Within ML-r²SCAN+rVV10 with HSE06 band edges, C2/m TaTe2(20-1) on Fm-3m Ba2MgWO6(110) (remark: this method failed a lab check) is found to have an Ec − EF at the interface of 1.67 eV. Within ML-r²SCAN+rVV10 with HSE06 band edges, Ta3N5 (001) covered by Ta4AlC3 (0001), fit 2 (remark: this method failed a lab check) is found to have an Ec − EF at the interface of 0.03 eV. BaAl2O4 (0001) covered by Nb6C5 (110) was studied in ML-r²SCAN+rVV10 with HSE06 band edges (remark: this method failed a lab check), where its Ec − EF at the interface equals 1.23 eV. Within ML-r²SCAN+rVV10 with HSE06 band edges, Ba3Nb2O8 (0001) covered by Ti (0001) (remark: this method failed a lab check) is found to have an Ec − EF at the interface of 0.69 eV. Within ML-r²SCAN+rVV10 with HSE06 band edges, PbTe (100) covered by YbPd (110) (remark: this method failed a lab check) is found to have an Ec − EF at the interface of -0.38 eV. Hg3S2Cl2 (100) covered by α-W (100) was studied in ML-r²SCAN+rVV10 with HSE06 band edges (remark: this method failed a lab check), where its Ec − EF at the interface equals 0.68 eV. Within ML-r²SCAN+rVV10 with HSE06 band edges, trigonal ZnCl2 (0001) covered by Zr3O (0001) (remark: this method failed a lab check) is found to have an Ec − EF at the interface of 0.97 eV. Within ML-r²SCAN+rVV10 with HSE06 band edges, Fm-3m YSe(100) on F-43m CdS(100), fit 2 (remark: this method failed a lab check) is found to have an Ec − EF at the interface of -0.25 eV. perovskite CaSnO3 (010) covered by TiAl (001) was studied in ML-r²SCAN+rVV10 with HSE06 band edges (remark: this method failed a lab check), where its Ec − EF at the interface equals 0.24 eV. Within ML-r²SCAN+rVV10 with HSE06 band edges, KTaO3 (110) covered by Ti2AlN (0001) (remark: this method failed a lab check) is found to have an Ec − EF at the interface of -0.25 eV. CdF2 (110) covered by ZrN (100) was studied in ML-r²SCAN+rVV10 with HSE06 band edges (remark: this method failed a lab check), where its Ec − EF at the interface equals 0.03 eV. Within ML-r²SCAN+rVV10 with HSE06 band edges, KBr (100) covered by Ta2N (11-2-1) (remark: this method failed a lab check) is found to have an Ec − EF at the interface of 0.86 eV. HfS3 (001) covered by Hf5Al3N (0001) was studied in ML-r²SCAN+rVV10 with HSE06 band edges (remark: this method failed a lab check), where its Ec − EF at the interface equals 0.00 eV. MgF2 (110) covered by Au (100) was studied in ML-r²SCAN+rVV10 with HSE06 band edges (remark: this method failed a lab check), where its Ec − EF at the interface equals 3.16 eV. Within ML-r²SCAN+rVV10 with HSE06 band edges, GeSb2Te4 (0001) covered by Ru (0001) (remark: this method failed a lab check) is found to have an Ec − EF at the interface of -0.11 eV. LaGaO3 (110) covered by Au (111) was studied in ML-r²SCAN+rVV10 with HSE06 band edges (remark: this method failed a lab check), where its Ec − EF at the interface equals 2.61 eV. Within ML-r²SCAN+rVV10 with HSE06 band edges, MnTiO3 (01-12) covered by Al (100) (remark: this method failed a lab check) is found to have an Ec − EF at the interface of 0.85 eV. Within ML-r²SCAN+rVV10 with HSE06 band edges, rhombohedral Al2O3 (0001) covered by PdSb2 (111) (remark: this method failed a lab check) is found to have an Ec − EF at the interface of 4.88 eV. Within ML-r²SCAN+rVV10 with HSE06 band edges, Mg2V2O7 (001) covered by Al (100) (remark: this method failed a lab check) is found to have an Ec − EF at the interface of 0.39 eV. Within ML-r²SCAN+rVV10 with HSE06 band edges, Zr3N4 (101) covered by Ta (110) (remark: this method failed a lab check) is found to have an Ec − EF at the interface of 0.09 eV. CuBS2 (101) covered by FeNi3 (110) was studied in ML-r²SCAN+rVV10 with HSE06 band edges (remark: this method failed a lab check), where its Ec − EF at the interface equals 1.60 eV. Within ML-r²SCAN+rVV10 with HSE06 band edges, PbF2 (110) covered by K (110) (remark: this method failed a lab check) is found to have an Ec − EF at the interface of 0.89 eV. TlSbTe2 (0001) covered by AuZn (111) was studied in ML-r²SCAN+rVV10 with HSE06 band edges (remark: this method failed a lab check), where its Ec − EF at the interface equals -0.13 eV. Nd2O2S (0001) covered by Sb (0001) was studied in ML-r²SCAN+rVV10 with HSE06 band edges (remark: this method failed a lab check; 4f levels left out), where its Ec − EF at the interface equals 2.28 eV. Within ML-r²SCAN+rVV10 with HSE06 band edges, NbFeSb (110) covered by WSi2 (101) (remark: this method failed a lab check) is found to have an Ec − EF at the interface of 0.40 eV. Within ML-r²SCAN+rVV10 with HSE06 band edges, SiC (110) [F-43m] covered by FeSn (0001) (remark: this method failed a lab check) is found to have an Ec − EF at the interface of 0.57 eV. Within ML-r²SCAN+rVV10 with HSE06 band edges, cubic C (110) covered by ZrB2 (0001), fit 2 (remark: this method failed a lab check) is found to have an Ec − EF at the interface of 4.34 eV. RuAl2 (001) covered by Pt (110) was studied in ML-r²SCAN+rVV10 with HSE06 band edges (remark: this method failed a lab check), where its Ec − EF at the interface equals 0.88 eV. Fm-3m TaC(100) on F-43m GaSb(110) was studied in ML-r²SCAN+rVV10 with HSE06 band edges (remark: this method failed a lab check), where its Ec − EF at the interface equals 0.65 eV. PtP2 (110) covered by Mg (0001) was studied in ML-r²SCAN+rVV10 with HSE06 band edges (remark: this method failed a lab check), where its Ec − EF at the interface equals 0.98 eV. ScAlN2 (110) [wurtzite (10-10)] covered by Ag (100) was studied in ML-r²SCAN+rVV10 with HSE06 band edges (remark: this method failed a lab check), where its Ec − EF at the interface equals 2.31 eV. tetragonal GeO2 (100) covered by TiRu (110) was studied in ML-r²SCAN+rVV10 with HSE06 band edges (remark: this method failed a lab check), where its Ec − EF at the interface equals -0.03 eV.